Calculated results with some random noise added

approximate HSE06 run on orthorhombic hafnium dioxide (space group #29), complex of a substitutional Y impurity at the Hf site and a substitutional Ti impurity at the Hf site (Y_Hf–Ti_Hf) finished: Eb for Ti_Hf^0 + Y_Hf^0 → (Ti_Hf–Y_Hf)^0 (energy released on pairing) = -0.12 eV
approximate r²SCAN run on garnet Y3Al5O12, interstitial Ti (Ti_i) diffusion, q = +4 (remark: In r2SCAN a form with the displaced host atom further from the guest, or the host further rearranged, lies up to 0.2 eV below the lowest compact form) finished: energy barrier for three-dimensional migration = 1.56 eV
approximate HSE06 run on 4H-SiC (space group P63mc), F on C's site next to Ti on Si's site finished: Eb for F_C^0 + Ti_Si^-1 → (F_C–Ti_Si)^-1 (energy released on pairing) = 2.6 eV
approximate r²SCAN run on BAs (space group F-43m), Ta migration by the interstitial mechanism, zinc-blende, charge +1 finished: energy barrier for three-dimensional migration = 3.84 eV
approximate HSE06 run on cassiterite (stannic oxide), complex of a substitutional In impurity at the Sn site and a substitutional Al impurity at the Sn site (In_Sn–Al_Sn) finished: (−1/0) level relative to the valence band maximum = 0.57 eV
approximate HSE06 run on C (space group Fd-3m), Hf migration by the interstitial mechanism, diamond-cubic, charge 0 finished: energy barrier for three-dimensional migration = 3.19 eV
approximate HSE06 run on h-BN (space group P63/mmc), Al on B's site next to Al on B's site (remark: Al_B–Al_B(0) has rearranged away from the named sites) finished: (0/+1) level relative to the valence band maximum = 0.32 eV
approximate HSE06 run on hafnon (hafnium orthosilicate), complex of a substitutional Ti impurity at the Hf site and a substitutional P impurity at the Si site (Ti_Hf–P_Si) finished: (−3/−2) level relative to the valence band maximum = 6.65 eV
approximate HSE06 run on wurtzite beryllia, Sc–vacancy pair moving on the Be sublattice, q = -1 finished: ΔEm for migration in the (0 0 1) plane = 2.13 eV
approximate r²SCAN run on zincblende zinc telluride, interstitial Al (Al_i) diffusion, q = +3 (remark: In r2SCAN a form with the displaced host atom further from the guest, or the host further rearranged, lies up to 0.5 eV below the lowest compact form) finished: energy barrier for three-dimensional migration = 0.78 eV
approximate HSE06 run on monoclinic indium gallium zinc oxide (space group #10), complex of a H interstitial defect and a Ga monovacancy (H_i–V_Ga), an ordered alloy (remark: the host may rearrange around v_Ga(0); v_Ga can rearrange into a lower defect) finished: Eb for Fermi energy at mid-gap (energy released on pairing) = 2.16 eV
approximate HSE06 run on wurtzite zinc(II) oxide (space group #186), complex of a substitutional Cl impurity at the O site and a substitutional Cl impurity at the O site (Cl_O–Cl_O) finished: Eb for Fermi energy at the valence band edge (energy released on pairing) = -0.56 eV
approximate HSE06 run on alpha-quartz silicon dioxide, complex of a substitutional C impurity at the Si site and a substitutional C impurity at the Si site (C_Si–C_Si) (remark: the host may rearrange around C_Si–C_Si(-2); some electrons of C_Si–C_Si(-2) may be the host's own; some electrons of C_Si(-2) may be the host's own; the host may rearrange around C_Si(-2)) finished: Eb for C_Si^-2 + C_Si^0 → (C_Si–C_Si)^-2 (energy released on pairing) = 2.04 eV
approximate HSE06 run on wurtzite GaN (space group P63mc), Mg on Ga's site next to interstitial Ga (remark: Mg_Ga–Ga_i(+2) has rearranged away from the named sites) finished: Eb for Mg_Ga^-1 + Ga_i^+3 → (Mg_Ga–Ga_i)^+2 (energy released on pairing) = 3.69 eV
approximate HSE06 run on monoclinic ordered Hf0.5Zr0.5O2 (space group #7), complex of a substitutional N impurity at the O site and a substitutional Al impurity at the Hf site (N_O–Al_Hf), an ordered alloy finished: Eb for Al_Hf^-1 + N_O^+4 → (Al_Hf–N_O)^+3 (energy released on pairing) = 2.93 eV
approximate r²SCAN run on β-trisilicon tetranitride, interstitial Ge (Ge_i) diffusion, q = 0 finished: energy barrier for migration along [0 0 1] = 0.11 eV
approximate HSE06 run on alpha-aluminium oxide (space group #167), complex of a substitutional Zr impurity at the Al site and a substitutional Ge impurity at the Al site (Zr_Al–Ge_Al) (remark: some electrons of Ge_Al–Zr_Al(-3) may be the host's own) finished: (−3/−2) level relative to the valence band maximum = 8.38 eV
approximate r²SCAN run on monoclinic zirconium oxide, interstitial Ru (Ru_i) diffusion, q = +4, unpaired electrons: 2 finished: energy barrier for migration along [1 0 1] = 3.48 eV
approximate HSE06 run on wurtzite aluminium nitride, complex of a substitutional Zr impurity at the Al site and a substitutional O impurity at the N site (Zr_Al–O_N) finished: Eb for O_N^+1 + Zr_Al^0 → (O_N–Zr_Al)^+1 (energy released on pairing) = 0.26 eV
approximate r²SCAN run on ordered zincblende Si0.5Ge0.5, interstitial Ni (Ni_i) diffusion, q = 0 finished: energy barrier for three-dimensional migration = 0.63 eV
approximate HSE06 run on beta-gallia (space group #12), complex of a substitutional Mg impurity at the Ga site and a substitutional Cl impurity at the O site (Mg_Ga–Cl_O) finished: (0/+1) level relative to the valence band maximum = 0.39 eV
approximate HSE06 run on zincblende gallium(III) arsenide (space group #216), complex of a Ga monovacancy and a substitutional Zn impurity at the Ga site (V_Ga–Zn_Ga) (remark: Zn_Ga–v_Ga can rearrange into a lower defect; v_Ga can rearrange into a lower defect) finished: Eb for Zn_Ga^-1 + V_Ga^-1 → (Zn_Ga–V_Ga)^-2 (energy released on pairing) = -0.12 eV
approximate HSE06 run on hexagonal La2O3 (space group P-3m1), Hf on La's site next to Si on La's site (remark: the host may rearrange around Hf_La–Si_La(+4)) finished: (+2/+4) level relative to the valence band maximum = 0.42 eV
approximate HSE06 run on rocksalt magnesia, complex of a substitutional Ti impurity at the Mg site and a substitutional B impurity at the Mg site (Ti_Mg–B_Mg) (remark: B_Mg–Ti_Mg can rearrange into a lower defect) finished: Eb for B_Mg^+1 + Ti_Mg^+1 → (B_Mg–Ti_Mg)^+2 (energy released on pairing) = -0.2 eV
approximate r²SCAN run on TiC (space group Fm-3m), Cu migration by the vacancy mechanism, rock-salt, on Ti's site, paired with a vacancy of Ti (remark: The search reached its limit of time before it had tried every likely hop, so a lower path is likelier than usual; The C atoms round a vacancy of Ti can bond to each other in many ways, of which a search meets only some) finished: energy barrier for three-dimensional migration = 4.99 eV
approximate r²SCAN run on rhombohedral yttrium oxide fluoride, interstitial H (H_i) diffusion, q = -1 finished: energy barrier for three-dimensional migration = 1.09 eV
approximate HSE06 run on fluorite calcium difluoride, complex of a substitutional Y impurity at the Ca site and a substitutional Y impurity at the Ca site (Y_Ca–Y_Ca) (remark: the host may rearrange around Y_Ca–Y_Ca(0)) finished: (0/+2) level's depth below the conduction band minimum = 1.84 eV
approximate HSE06 run on WSe2 (space group P63/mmc), N migration by the interstitial mechanism, bulk 2H, charge -1 finished: ΔEm for migration in the (0 0 1) plane = 2.73 eV
approximate HSE06 run on 3C-gallium(III) phosphide, complex of a Ga monovacancy and a substitutional S impurity at the P site (V_Ga–S_P) (remark: v_Ga can rearrange into a lower defect) finished: Eb for S_P^+1 + V_Ga^-1 → (S_P–V_Ga)^0 (energy released on pairing) = 0.99 eV
approximate HSE06 run on anatase titania (space group #141), complex of a substitutional Y impurity at the Ti site and a substitutional Mg impurity at the Ti site (Y_Ti–Mg_Ti) (remark: the host may rearrange around Mg_Ti–Y_Ti(0)) finished: Eb for Mg_Ti^0 + Y_Ti^0 → (Mg_Ti–Y_Ti)^0 (energy released on pairing) = 0.78 eV